Machine-learning estimates, not calculations

film of Cd(0001) on Y2Si2O7(110) by surrogate r²SCAN+rVV10 (remark: this method failed a lab check: a work of adhesion's change between two substrates) -> work of separation W_sep 0.6 J/m^2
cubic Fe3O4(111) deposited on cubic Ag(111) by surrogate r²SCAN+rVV10 -> work of separation W_sep 1.4 J/m^2
cubic Cu(111) deposited on cubic YB12(111) by surrogate r²SCAN+rVV10 -> work of separation W_sep 4.1 J/m^2
film of Pb(111) on Ta2Si(112) by surrogate r²SCAN+rVV10 (remark: this method has passed no lab check, and failed one on pairs that react) -> work of separation W_sep 2 J/m^2
orthorhombic Ag3Sn(100) deposited on hexagonal ZrNi3(10-11) by surrogate r²SCAN+rVV10 -> work of separation W_sep 3.2 J/m^2
I4/mmm HfH2(101) on Fm-3m Co2MnGa(100) by surrogate r²SCAN+rVV10 -> work of separation W_sep 3.6 J/m^2
orthorhombic Cr3C(011) deposited on cubic LiBr(110) by surrogate r²SCAN+rVV10 (remark: this method failed a lab check: work of separation) -> work of separation W_sep 1.1 J/m^2
P63/mmc AuSn(0001) on P6/mmm YGa2(10-11) by surrogate r²SCAN+rVV10 -> work of separation W_sep 2.3 J/m^2
cubic ErNiSb(110) deposited on cubic PbSe(110) by surrogate r²SCAN+rVV10 -> work of separation W_sep 1.9 J/m^2
film of Cd(0001) on SrHfO3(001) by surrogate r²SCAN+rVV10 (remark: this method failed a lab check: a work of adhesion's change between two substrates) -> work of separation W_sep 0.7 J/m^2
I4/mmm NbGa3(101) on I4/mcm RbN3(100) by surrogate r²SCAN+rVV10 (remark: this method failed a lab check: work of separation) -> work of separation W_sep 0.8 J/m^2
cubic Au(100) deposited on cubic Mo3Si(110) by surrogate r²SCAN+rVV10 -> work of separation W_sep 3.6 J/m^2
cubic YZn(100) deposited on cubic TiC(100) by surrogate r²SCAN+rVV10 -> work of separation W_sep 2.7 J/m^2
trigonal Ti3O(0001) deposited on hexagonal BeO(10-10) by surrogate r²SCAN+rVV10 (remark: this method failed a lab check: work of separation) -> work of separation W_sep 2 J/m^2
cubic ScPt(110) deposited on cubic Tl2PtCl6(110) by surrogate r²SCAN+rVV10 (remark: this method failed a lab check: work of separation) -> work of separation W_sep 1.7 J/m^2
hexagonal TaB2(10-12) deposited on hexagonal Tl(10-10) by surrogate r²SCAN+rVV10 -> work of separation W_sep 2 J/m^2
Ni(001) on MoO2(100) (tugarinovite structure) by surrogate r²SCAN+rVV10 (remark: this method has passed no lab check, and failed one on pairs that react) -> work of separation W_sep 2.3 J/m^2
Fm-3m PbF2(110) on P4/nmm PrOCl(001) by surrogate r²SCAN+rVV10 -> work of separation W_sep 0.4 J/m^2
monoclinic Pt3Si(10-1) deposited on tetragonal Zr3Te(110) by surrogate r²SCAN+rVV10 -> work of separation W_sep 5.2 J/m^2
cubic Co2MnAl(100) deposited on monoclinic Ni3Sn4(001) by surrogate r²SCAN+rVV10 -> work of separation W_sep 3.4 J/m^2
cubic Na2O(110) deposited on rhombohedral NaInSe2(10-14) by surrogate r²SCAN+rVV10 -> work of separation W_sep 0.8 J/m^2
orthorhombic SrRuO3(010) deposited on cubic Ni3Si(100) by surrogate r²SCAN+rVV10 -> work of separation W_sep 3.5 J/m^2
hexagonal Na3As(0001) deposited on rhombohedral BaTiF6(11-20) by surrogate r²SCAN+rVV10 -> work of separation W_sep 0.6 J/m^2
cubic LaNi2(100) deposited on orthorhombic Cu3Al(001) by surrogate r²SCAN+rVV10 -> work of separation W_sep 2.9 J/m^2
tetragonal SnO(001) deposited on orthorhombic PdS2(001) by surrogate r²SCAN+rVV10 -> work of separation W_sep 0.4 J/m^2
tetragonal Zr5Te4(100) deposited on cubic TmTl(110) by surrogate r²SCAN+rVV10 -> work of separation W_sep 1.3 J/m^2
I4/mmm NbPd3(112) on P21/c MoO2(010) by surrogate r²SCAN+rVV10 -> work of separation W_sep 2.1 J/m^2
cubic Ag(100) deposited on tetragonal BaTe3(100) by surrogate r²SCAN+rVV10 (remark: this method failed a lab check: work of separation) -> work of separation W_sep 1.1 J/m^2
rhombohedral NiCl2(0001) deposited on cubic RbI(100) by surrogate r²SCAN+rVV10 -> work of separation W_sep 0.2 J/m^2
hexagonal FeSn(0001) deposited on rhombohedral Al2O3(0001) by surrogate r²SCAN+rVV10 (remark: this method failed a lab check: work of separation) -> work of separation W_sep 1.7 J/m^2
cubic ThGe(100) deposited on hexagonal Os(10-10) by surrogate r²SCAN+rVV10 -> work of separation W_sep 4.3 J/m^2
orthorhombic NiB(111) deposited on tetragonal ZrO2(001) by surrogate r²SCAN+rVV10 (remark: this method failed a lab check: work of separation) -> work of separation W_sep 0.8 J/m^2